Ag2InAlSe3S in P1 / ML-r2SCAN / max. thickness-shear k²: 6 %
Sr4GeTe5 in I4 / ML-r2SCAN+rVV10 and r2SCAN / max. thickness-shear k²: 6 %
BaNa2SnSeS3 in P1 / ML-r2SCAN+rVV10 and r2SCAN / max. thickness-shear k²: 9 %
Ca2Ge2As3P in C2 / ML-r2SCAN / max. thickness-shear k²: 27 %
Sr2Ge2O7 in P43212 / ML-r2SCAN / max. thickness-shear k²: 0 %
CdZrV2O8 in I-4m2 / ML-r2SCAN / max. thickness-shear k²: 0 %
AgHg2AlS4 in I-4 / ML-r2SCAN / max. thickness-shear k²: 10 %
Cs2GeBr5F in I4mm / ML-r2SCAN / max. thickness-shear k²: 1 %
Zn2GeSiAs4 in I-4 / ML-r2SCAN+rVV10 and r2SCAN / max. thickness-shear k²: 0 %
HgIn2S4 in I-4 / ML-r2SCAN+rVV10 and r2SCAN / max. thickness-shear k²: 7 %
MnSc2Se2Te2 in Cm / ML-r2SCAN and PBEsol+U / max. thickness-shear k²: 0 %
BaSrCdAsP in Cmc21 / ML-r2SCAN+rVV10 and r2SCAN / max. thickness-shear k²: 11 %
La4H6SrO5 in Pmn21 / ML-r2SCAN+rVV10 and HSE06 / max. thickness-shear k²: 0 %
InBS3 in P61 / ML-r2SCAN+rVV10 and r2SCAN / max. thickness-shear k²: 0 %
Sr6Ni5N15 in R32 / ML-r2SCAN+U and HSE06 / max. thickness-shear k²: 1 %
NaMgAs in F-43m / ML-r2SCAN / max. thickness-shear k²: 0 %
Li2EuTiO4 in P3121 / ML-PBEsol+U / max. thickness-shear k²: 1 %
MgGaSiAs3 in Cc / ML-r2SCAN+rVV10 and r2SCAN / max. thickness-shear k²: 0 %
Cs2CaHfF8 in I-4 / ML-r2SCAN / max. thickness-shear k²: 1 %
Gd2Zr2O7 in P41212 / ML-r2SCAN and HSE06 / max. thickness-shear k²: 0 %
ZrTiRh2Sb2 in Pm / ML-r2SCAN / max. thickness-shear k²: 2 %
RbSrMgTeP in Cmc21 / ML-r2SCAN+rVV10 and r2SCAN / max. thickness-shear k²: 6 %
BaFeMoO6 in P312 / ML-r2SCAN+U and HSE06 / max. thickness-shear k²: 3 %
Se3Mo2O7 in Cc / ML-r2SCAN+U and HSE06 / max. thickness-shear k²: 6 %